Surrogate-model predictions

We ran ML-predicted DFT-HSE06 on the Fe_i–As_O complex in c-indium sesquioxide and found that its association energy for Fermi level at the host's own trapped hole's level (positive means attraction) is -3.04 eV. When the Sn_W–N_Se complex in 2H-tungsten diselenide (P6_3/mmc) is calculated with ML-DFT-HSE06, the association energy for Fermi energy at mid-gap (positive means attraction) is -0.03 eV.